Machine-learning estimates, not calculations

Task: estimate the estimated r2SCAN result for Ag migration by the interstitial mechanism in Al2O3 [C2/m] (θ-phase, charge 0).
Answer: migration barrier 0.18 eV

Q: What does estimated r2SCAN give for Hf interstitial migration in fluorite-type calcium fluoride [Fm-3m] (q = +2)?
A: The migration barrier is 2.13 eV.

Task: estimate the ML-predicted HSE06 result for N interstitial migration in α-quartz germania [P3121] (q = +1).
Answer: migration barrier 1.81 eV

Q: What does ML-HSE06 give for Ti migration by the vacancy mechanism in ZnSe [F-43m] (zinc-blende, on Zn's site, paired with a vacancy of Zn, charge -1)?
A: The migration barrier is 1.59 eV.

Task: estimate the ML-predicted r2SCAN result for Ru interstitial migration in garnet YAG [Ia-3d] (q = +2).
Answer: migration barrier 1.53 eV

Q: What does surrogate HSE06 give for V(C)-mediated Bi(C) diffusion in diamond-cubic carbon [Fd-3m] (q = +1)?
A: The migration barrier is 11.13 eV.

Task: estimate the ML-predicted r2SCAN result for Pd interstitial migration in tetragonal zirconium dioxide [P42/nmc] (q = +2).
Answer: migration barrier 2.22 eV

Q: What does surrogate r2SCAN give for V(N)-mediated Bi(N) diffusion in rock salt titanium nitride [Fm-3m]?
A: The migration barrier is 3.67 eV.

Q: What does ML-r2SCAN give for vacancy-assisted diffusion of substitutional Au on N sites in WC-type NTa?
A: The migration barrier is 4.79 eV.

Task: estimate the ML-predicted HSE06 result for As migration by the vacancy mechanism in ZrSiO4 [I41/amd] (zircon-type, on O's site, paired with a vacancy of O, charge -1).
Answer: migration barrier 3.96 eV

Q: What does ML-HSE06 give for I interstitial migration in 4H-silicon carbide [P63mc] (q = +1)?
A: The migration barrier is 2.59 eV.

Task: estimate the ML-estimated HSE06 result for V(Ga)-mediated W(Ga) diffusion in zinc blende gallium arsenide [F-43m] (q = 0).
Answer: migration barrier 2.26 eV